1T-PtTe2(0001) on top of Pd3O4(100) (Pbam), lattice match 2
functional: ML-r2SCAN+rVV10
remark: this method failed a lab check
interface separation energy: 1.30 J m-2

face-centered cubic platinum(111) on top of monoclinic molybdenum dioxide (010)
functional: ML-r2SCAN+rVV10
remark: this method failed a lab check
interface separation energy: 1.82 J m-2

tetragonal NbPd3(112) on top of tetragonal germanium dioxide (100)
functional: ML-r2SCAN+rVV10
remark: this method failed a lab check
interface separation energy: 2.10 J m-2

Pnma Sb2S3(100) on Fd-3m C(100)
functional: ML-r2SCAN+rVV10
remark: this method failed a lab check
interface separation energy: 1.78 J m-2

body-centered cubic molybdenum(111) on top of cubic LaPb3(111)
functional: ML-r2SCAN+rVV10
remark: this method failed a lab check
interface separation energy: 2.58 J m-2

tetragonal AlInAs2(100) [zincblende (110)] on top of trigonal SrMg2Bi2(10-11)
functional: ML-r2SCAN+rVV10
remark: this method failed a lab check
interface separation energy: 0.55 J m-2

rhombohedral alumina(01-12) on top of monoclinic lanthanum niobate (110)
functional: ML-r2SCAN+rVV10
remark: this method failed a lab check
interface separation energy: 1.33 J m-2

tetragonal tin(101) on top of hexagonal tantalum disilicide (0001)
functional: ML-r2SCAN+rVV10
remark: this method failed a lab check
interface separation energy: 2.06 J m-2

cubic Mo3Ge(110) on top of orthorhombic distrontium silicide (100)
functional: ML-r2SCAN+rVV10
remark: this method failed a lab check
interface separation energy: 2.25 J m-2

hexagonal Ti2AlC(0001) on top of tetragonal silver aluminum selenide (110), lattice match 3
functional: ML-r2SCAN+rVV10
remark: this method failed a lab check
interface separation energy: 2.71 J m-2

hexagonal Ti2AlC(0001) on top of orthorhombic cobalt sulfarsenide (010)
functional: ML-r2SCAN+rVV10
remark: this method failed a lab check
interface separation energy: 3.67 J m-2

Cmcm Ta3N5(001) on P42/mmc PtS(110), fit 2
functional: ML-r2SCAN+rVV10
remark: this method failed a lab check
interface separation energy: 1.42 J m-2

hexagonal manganese arsenide (10-10) on top of cubic gallium phosphide (111)B
functional: ML-r2SCAN+rVV10
remark: this method failed a lab check
interface separation energy: 1.47 J m-2

cubic potassium chloride (100) on top of cubic boron antimonide (100)
functional: ML-r2SCAN+rVV10
remark: this method failed a lab check
interface separation energy: 0.22 J m-2

tetragonal trinickel phosphide (100) on top of face-centered cubic aluminum(100)
functional: ML-r2SCAN+rVV10
remark: this method failed a lab check
interface separation energy: 3.58 J m-2

orthorhombic silver metasilicate (001) on top of tetragonal K2MgH4(001)
functional: ML-r2SCAN+rVV10
remark: this method failed a lab check
interface separation energy: 1.30 J m-2

monoclinic zirconium trisulfide (001) on top of B1 neodymium antimonide (100)
functional: ML-r2SCAN+rVV10
remark: this method failed a lab check
interface separation energy: 0.49 J m-2

B3 aluminum antimonide (111)B on top of orthorhombic phosphorus(010)
functional: ML-r2SCAN+rVV10
remark: this method failed a lab check
interface separation energy: 0.44 J m-2

cubic sodium chloride (100) on top of orthorhombic silver thiophosphate (110)
functional: ML-r2SCAN+rVV10
remark: this method failed a lab check
interface separation energy: 0.25 J m-2

trigonal magnesium chloride (0001) on top of β-SiB3(110)
functional: ML-r2SCAN+rVV10
remark: this method failed a lab check
interface separation energy: 0.21 J m-2

R-3m Sr3P2O8(01-12) on P3221 SiO2(01-11)
functional: ML-r2SCAN+rVV10
remark: this method failed a lab check
interface separation energy: 1.74 J m-2

cubic cadmium fluoride (111) on top of orthorhombic Ca3SiO(100)
functional: ML-r2SCAN+rVV10
remark: this method failed a lab check
interface separation energy: 1.49 J m-2

tetragonal Zr2Ni(110) on top of PuBr3-type dysprosium chloride (010)
functional: ML-r2SCAN+rVV10
remark: this method failed a lab check
interface separation energy: 0.68 J m-2

orthorhombic dinickel silicide (101) on top of cubic lanthanum oxide (110)
functional: ML-r2SCAN+rVV10
remark: this method failed a lab check
interface separation energy: 1.50 J m-2

cubic magnesium sulfide (100) on top of rhombohedral CuRhO2(01-12)
functional: ML-r2SCAN+rVV10
remark: this method failed a lab check
interface separation energy: 1.20 J m-2

orthorhombic strontium stannate (010) on top of hexagonal copper aluminum oxide (10-10)
functional: ML-r2SCAN+rVV10
remark: this method failed a lab check
interface separation energy: 1.22 J m-2

face-centered cubic gold(100) on top of cubic YbHg(100)
functional: ML-r2SCAN+rVV10
remark: this method failed a lab check
interface separation energy: 3.05 J m-2

orthorhombic Ba2ZnAs2(110) on top of zircon-type NbBO4(110)
functional: ML-r2SCAN+rVV10
remark: this method failed a lab check
interface separation energy: 0.66 J m-2

orthorhombic CsS(010) on top of rhombohedral bismuth triiodide (01-12)
functional: ML-r2SCAN+rVV10
remark: this method failed a lab check
interface separation energy: 0.39 J m-2

orthorhombic platinum monogermanide (101) on top of monoclinic lanthanum oxyorthosilicate (010)
functional: ML-r2SCAN+rVV10
remark: this method failed a lab check
interface separation energy: 0.91 J m-2

Fm-3m Li2Se(111) on Pm-3m LuMg(110)
functional: ML-r2SCAN+rVV10
remark: this method failed a lab check
interface separation energy: 0.71 J m-2

cubic Co2MnSi(110) on top of rutile-type ruthenium dioxide (110)
functional: ML-r2SCAN+rVV10
remark: this method failed a lab check
interface separation energy: 2.59 J m-2